Estimated by a model fitted to DFT

compound  symmetry  case  method  remark  result
silicon  -  Br on Si's site next to interstitial Fe  ML-estimated HSE06  -  Fermi-level-dependent binding energy at the conduction band's bottom 0.78 eV
rhombohedral LaAlO3  -  C interstitial beside a Be atom at an interstitial site  ML-estimated HSE06  shallow levels aren't counted  +3/+2 charge-state transition energy above the VBM 2.28 eV
c-BN  -  substitutional Mg on the B site in the first coordination shell of K occupying one B site  ML-HSE06  shallow levels aren't counted  transition level above valence band (0/-1) 1.32 eV
beta-Ga2O3  C2/m  K in place of one Ga atom beside C substituting for O  ML-HSE06  -  binding energy in the neutral charge state 4.26 eV
SiGe, ordered as zinc blende (the real alloy is random)  -  N atom at an interstitial site beside B replacing a Ge atom  ML-predicted HSE06  shallow levels aren't counted  (-1/-2) level measured from the valence band maximum 1.03 eV
diamond  -  nearest-neighbour configuration of Se occupying one C site and substitutional In on the C site  ML-HSE06  -  binding energy (positive if they attract) (In_C(-1) + Se_C(0) → In_C–Se_C(-1)) 0.07 eV
zinc-blende CdTe  -  Cd_i defect directly beside F substituting for Te  ML-estimated HSE06  -  energy gain upon F_Te(+1) + Cd_i(0) + e⁻ → F_Te–Cd_i(0) 1.59 eV
alpha-Al2O3  R-3c  Be on Al's site next to Cl on O's site  surrogate HSE06  -  fixed-charge binding energy for Be_Al(-1) + Cl_O(+1) → Be_Al–Cl_O(0) 1.54 eV
antiferrodistortive SrTiO3  -  interstitial H directly beside the Nb_Ti substitutional defect  ML-HSE06  -  fixed-charge binding energy for Nb_Ti(+1) + H_i(+1) → Nb_Ti–H_i(+2) -0.16 eV
4H-SiC  -  nearest-neighbour pair of a single Mg atom replacing C and the Ti_Si substitutional defect  surrogate HSE06  -  binding energy (positive if they attract) (Mg_C(+2) + Ti_Si(0) → Mg_C–Ti_Si(+2)) 0.97 eV
monoclinic HfO2  P21/c  Be on Hf's site next to Sc on Hf's site  ML-estimated HSE06  shallow levels aren't counted  CBM-referenced depth of ε(0/-1) 4.65 eV
cubic Y2O3  -  La on Y's site next to Zr on Y's site  ML-predicted HSE06  shallow levels aren't counted  +2/+1 charge-state transition energy above the VBM 0.15 eV
InGaZnO4  P2/m  Ga_Zn-V_Ga complex, an ordered alloy  surrogate HSE06  shallow levels aren't counted  transition level above valence band (+1/-2) 1.33 eV
α-quartz SiO2  -  nearest-neighbour configuration of one Te atom in place of a host O atom and the Al-on-Si substitution  ML-predicted HSE06  -  neutral complex dissociation energy 2.55 eV
zinc-blende GaAs  -  1NN complex of one Cl atom in an interstitial position with the Si_Ga substitutional defect  ML-HSE06  -  binding energy (positive if they attract) (Fermi level at the conduction band's bottom) 0.62 eV
bixbyite Sc2O3  -  Fe_Sc-W_Sc complex  ML-estimated HSE06  -  binding energy of the -1 complex 0.47 eV
hexagonal GaN  -  nearest-neighbor pair of an extra, interstitial Li atom and Y at a Ga site  ML-predicted HSE06  -  binding energy (positive if they attract) (Y_Ga(0) + Li_i(+1) → Y_Ga–Li_i(+1)) 0.11 eV
InP  F-43m  Al_In with a neighbouring V_In in charge state -3, zinc-blende  surrogate r2SCAN  -  diffusion barrier 2.26 eV
hexagonal La2O3  -  Li substituting La and migrating via a La vacancy with charge -5  ML-estimated r2SCAN  -  migration enthalpy 1.24 eV
wurtzite AlN  -  Sc-on-Al substitution in the first coordination shell of Cl at an interstitial site  ML-predicted HSE06  -  binding energy of the +1 complex 0.43 eV
bixbyite In2O3  -  Ga occupying one In site as a nearest neighbour of the Ag_In substitutional defect  surrogate HSE06  -  binding energy of the pair in charge state 0 0.23 eV
C54 TiSi2  -  interstitially diffusing F  ML-predicted r2SCAN  -  migration barrier 0.92 eV
2H-WSe2  -  Hf_W-Nb_W pair  ML-estimated HSE06  -  binding energy (positive if they attract) (Hf_W(-1) + Nb_W(-1) → Hf_W–Nb_W(-2)) -0.49 eV
diamond-cubic Ge  Fd-3m  As on Ge's site next to interstitial Mn  surrogate HSE06  -  binding energy (positive if they attract) (between neutral defects) 0.3 eV
tetragonal rutile SnO2  -  Cl on O's site next to Mo on Sn's site  ML-HSE06  shallow levels aren't counted  transition level above valence band (+2/+1) 2.01 eV
ZnO  -  interstitial Co in the +3 charge state, wurtzite  ML-predicted r2SCAN  -  hopping barrier for long-range diffusion 1.15 eV
monoclinic ZrO2  -  complex of a C atom occupying an O site and a vacancy on the Zr site  ML-predicted HSE06  shallow levels aren't counted  transition level above valence band (0/-1) 3.37 eV
sinoite (Si2N2O)  -  Mo_Si substitution beside a C atom occupying an O site  ML-predicted HSE06  shallow levels aren't counted  location of ε(+2/+1) above the valence band edge 0.61 eV
beta-Si3N4  -  carbon in place of one silicon atom paired with a Te_N substitution  ML-HSE06  -  binding energy (positive if they attract) (C_Si(-1) + Te_N(+1) → C_Si–Te_N(0)) 3.09 eV
2H-MoS2  -  C_i interstitial beside substitutional F on the S sublattice  ML-predicted HSE06  -  binding energy (positive if they attract) (between neutral defects) 1.63 eV
ZrSiO4  I41/amd  Br_O–V_O pair [+3], zircon-type  ML-r2SCAN  -  rate-limiting migration barrier 2.69 eV
rock-salt MgO  -  As_O-Li_Mg complex  ML-HSE06  -  pair binding energy (As_O(+5) + Li_Mg(-1) → As_O–Li_Mg(+4)) 3.5 eV